* Ca3Te2Se (Immm): ML-r²SCAN+rVV10 mean electron mass 0.38 m_e
* TlAgZn<sub>2</sub>As<sub>2</sub>S<sub>6</sub> (I222): ML-DFT-r2SCAN mean electron mass 1.06 m_e
* monoclinic CsTa₄Cu₂H₁₀O₁₈ (#4): ML-r²SCAN+rVV10 mean electron mass 13.9 m_e
* CdSiO<sub>3</sub> (cadmium metasilicate) (C2/c): ML-r²SCAN+rVV10, without spin-orbit coupling, over all directions mean electron mass 0.41 m_e
* triclinic Ag₃(RuF₆)F₆ (P-1, no. 2): ML-DFT-r2SCAN mean electron mass 1.69 m_e
* La<sub>2</sub>SiO<sub>4</sub>(CN<sub>2</sub>) (P2<sub>1</sub>/c): ML-DFT-r2SCAN mean electron mass 11.1 m_e
* Ra<sub>2</sub>LuPO<sub>6</sub> (Fm-3m): ML-DFT-r2SCAN mean electron mass 0.41 m_e
* Li8TbTa2VO13 (I41/a): ML-DFT-r2SCAN mean electron mass 9.0 m_e
* N<sub>9</sub>H<sub>5</sub>BrO<sub>2</sub> (P2<sub>1</sub>): ML-r²SCAN+rVV10 mean electron mass 14.9 m_e
* Sm<sub>2</sub>B<sub>4</sub>O<sub>9</sub> (P-1): ML-DFT-r2SCAN mean electron mass 4.4 m_e
* K<sub>3</sub>CaCd<sub>3</sub>Cu<sub>2</sub>F<sub>15</sub> (P-1): ML-DFT-r2SCAN mean electron mass 22.2 m_e
* K<sub>2</sub>AuPO<sub>4</sub> (P2<sub>1</sub>/m): ML-DFT-r2SCAN mean electron mass 0.72 m_e
* Cs<sub>2</sub>MgRhIF<sub>10</sub> (Pmmm): ML-DFT-r2SCAN mean electron mass 10.1 m_e
* Ba<sub>3</sub>Sr<sub>4</sub>Cu<sub>2</sub>O<sub>15</sub> (I222): ML-r²SCAN+U mean electron mass 4.1 m_e
* Li<sub>3</sub>Rb(SO<sub>4</sub>)<sub>2</sub> (P-3m1): ML-DFT-r2SCAN mean electron mass 0.58 m_e
* BiNb<sub>3</sub>O<sub>9</sub> (P2<sub>1</sub>/m): ML-DFT-r2SCAN mean electron mass 1.44 m_e
* Ba3CaBi2Se (Immm): ML-r²SCAN+rVV10 mean electron mass 0.31 m_e
* NaUTaO<sub>6</sub> (Pnma): ML-DFT-r2SCAN mean electron mass 22.3 m_e
* NaIn<sub>2</sub>TiCl<sub>6</sub> (P-1): ML-r²SCAN+U+rVV10 mean electron mass 5.0 m_e
* KSr<sub>2</sub>TcO<sub>6</sub> (P2<sub>1</sub>/c): ML-DFT-r2SCAN mean electron mass 1.90 m_e
* TlBiAsO<sub>4</sub> (C2/m): ML-r²SCAN+rVV10 mean electron mass 0.73 m_e
* (VO)<sub>2</sub>P<sub>2</sub>O<sub>7</sub> (vanadyl pyrophosphate) (R-3m): ML-DFT-r2SCAN mean electron mass 5.7 m_e
* LiCaGaAsS (R-3m): ML-r²SCAN+rVV10 mean electron mass 0.34 m_e
* NaLaMo2O8 (I-4): ML-DFT-r2SCAN mean electron mass 2.53 m_e